Note: every value here is a machine-learned estimate of the named method's result; none was calculated or measured. Some random noise has been added.

As for an extra Nb atom between lattice sites in the first coordination shell of the O vacancy in Sc2O3 (remark: all defects neutral), the defect-defect binding energy with ML-estimated HSE06 comes out at 0.8 eV.
Within ML-estimated HSE06, the binding energy (energy released when two neutral defects form a neutral pair) for a complex of a single C atom replacing Si and a single Sr atom replacing Si at nearest-neighbour separation in zircon, ZrSiO4 comes to 0.8 eV.
Applied to the Li_i defect trapped by a vacancy with four Sb on neighbouring lattice sites in Ge (Fd-3m) (remark: all defects neutral), ML-estimated HSE06 gives the stepwise interstitial binding energy as about 0.6 eV.
The value we adopt for the ML-estimated r2SCAN+rVV10 separation energy per unit area (after relaxation, impurity kept on the side that minimizes the energy) of the Fe(110)/NiGe(210) (MnP structure) junction incorporating 7.0e14 atoms/cm² of Cr (remark: this method has passed no lab check, and failed one on pairs that react) is 3.4 J/m2.
At the ML-estimated r2SCAN level, the work of separation for an interface holding O at a coverage of 2/3 ML between Mo(110) and TaN(11-20) (ε-TaN structure) (remark: not checked against measurements) is 0.2 J/m².
For the association energy (energy released on pairing, with all species neutral) for C occupying one P site and the Bi_P substitutional defect side by side in GaP (F-43m), the ML-estimated HSE06 value is about 0.4 eV.
Using ML-estimated HSE06, we find that the neutral-pair binding energy (positive when the pair is more stable than its separate neutral parts) for Sb on the N sublattice in the first coordination shell of interstitial Zr in orthorhombic Si2N2O is about 0.3 eV.
Using ML-estimated r2SCAN, we find that the interfacial segregation energy (energy at the preferred interface site, taking the semiconductor interior as zero) for one Mg atom in place of a host Ge atom at the plane of contact between Tl (hcp) and Ge(111) (remark: an idealized interface) is about -0.8 eV.
Checked the ML-estimated HSE06 neutral-pair binding energy (positive when the pair is more stable than its separate neutral parts) for Bi at a site normally held by Ge and the Cd-on-Ge substitution side by side in SiGe (F-43m) and got 1.34 eV.
